Estimates, from a fitted model

Columns: ML-estimated incompressibility [GPa]; ML-estimated melting temperature [K]; ML-estimated Young modulus [gigapascals]; ML-estimated shear modulus [gigapascals]
Na0.6K0.4Sb: 18.5 789 22.1 8.7
EuGe4: 61 1003 89 36.1
V2CSe: 170 2007 207 83
WO8P2: 46.3 1135 94 39.1
CaP0.08Fe2As1.92: 64 1435 71 27.4
Ca1.9Eu0.1FeReO6: 182 1687 174 66
AgAuSe6Sn2: 34.5 871 38.3 14.6
CuGa2Br8: 10.7 474 15.5 5.9
Yb0.1Eu0.9CoGe3: 79 1231 117 47.1
Mg0.34Ni0.66O: 176 2253 243 96
TiCoSb0.84Sn0.16 (F-43m, No. 216): 138 1696 192 75
Au0.5Pd0.5Te2: 52 943 62 23.3
Al4ReTm2Ge2: 102 1615 141 57
NiGeO3 (Pmma, No. 51): 106 1795 153 61
RuN2: 339 1519 508 210
CaO6: 24.5 586 34.0 12.9